Estimated by a model fitted to DFT

* ScSe(100)/GaP(100) junction: estimated r2SCAN+rVV10 (remark: this method failed a lab check: work of separation) work of separation 1.24 J/m²
* TiB$_{2}$(0001)/Ta$_{2}$N(0001) junction: estimated r2SCAN+rVV10 work of separation 8.86 J/m²
* Ti$_{3}$InN(111)/Ca(111) junction: estimated r2SCAN+rVV10 work of separation 2.03 J/m²
* V$_{3}$S(100)/Cu(111) junction: estimated r2SCAN+rVV10 work of separation 2.9 J/m²
* Fd-3m LuRh2(111) on Fm-3m ScB12(111): estimated r2SCAN+rVV10 work of separation 5.85 J/m²
* TaN(11-20) [P-6m2]/RbTmO$_{2}$(10-14) junction: estimated r2SCAN+rVV10 (remark: this method failed a lab check: work of separation) work of separation 1.77 J/m²
* Pm-3m YB6(110) on Cmcm YSi(010): estimated r2SCAN+rVV10 work of separation 2.81 J/m²
* β-W(111)/HgIn(10-14) junction: estimated r2SCAN+rVV10 work of separation 3.19 J/m²
* pseudobrookite-structured Ta$_{3}$N$_{5}$(110)/Au(001) interface: estimated r2SCAN+rVV10 (remark: this method failed its lab check) work of separation 1.11 J/m²
* GeSb$_{2}$Te$_{4}$(0001)/Ba$_{3}$P$_{2}$O$_{8}$(0001) junction: estimated r2SCAN+rVV10 work of separation 0.25 J/m²
* YCuS$_{2}$(101)/SnO(001) junction: estimated r2SCAN+rVV10 work of separation 0.52 J/m²
* Ta(111)/K$_{2}$PdCl$_{4}$(100) junction: estimated r2SCAN+rVV10 (remark: this method failed a lab check: work of separation) work of separation 1.5 J/m²
* Ca$_{2}$PI(10-14)/InGaP$_{2}$(100) [zincblende (110)] junction: estimated r2SCAN+rVV10 work of separation 0.6 J/m²
* Bi$_{2}$Ir$_{2}$O$_{7}$(110)/Sr$_{2}$SnS$_{4}$(100) junction: estimated r2SCAN+rVV10 (remark: this method failed a lab check: work of separation) work of separation 1.22 J/m²
* HfTe$_{2}$(0001)/ScAl$_{3}$C$_{3}$(0001) junction: estimated r2SCAN+rVV10 (remark: this method failed a lab check: work of separation) work of separation 1.26 J/m²
* Ba$_{2}$Nb$_{5}$O$_{9}$(001)/WSe$_{2}$(0001) junction: estimated r2SCAN+rVV10 (remark: this method failed a lab check: work of separation) work of separation 0.91 J/m²
* FeAl$_{3}$Si$_{2}$(001)/TaN(10-10) [P-6m2] junction: estimated r2SCAN+rVV10 work of separation 2.87 J/m²
* P63/mmc Hf(10-11) on P6222 NbGe2(0001): estimated r2SCAN+rVV10 work of separation 3.95 J/m²
* hexagonal Co(0001)/TiGa$_{3}$(001) junction: estimated r2SCAN+rVV10 work of separation 4.07 J/m²
* MoC(10-10)/InP(110) junction: estimated r2SCAN+rVV10 (remark: this method failed a lab check: work of separation) work of separation 1.69 J/m²
* Au(111)/CuSbS$_{2}$(100) junction: estimated r2SCAN+rVV10 (remark: this method failed a lab check: work of separation) work of separation 1.01 J/m²
* SiGe(110)/Ca$_{3}$GeO(121) junction: estimated r2SCAN+rVV10 work of separation 1.61 J/m²
* Ta$_{2}$Ni(110)/YPd$_{3}$(110) junction: estimated r2SCAN+rVV10 work of separation 4.71 J/m²
* MnPt(001)/TaN(11-20) [P-62m] junction: estimated r2SCAN+rVV10 work of separation 3.45 J/m²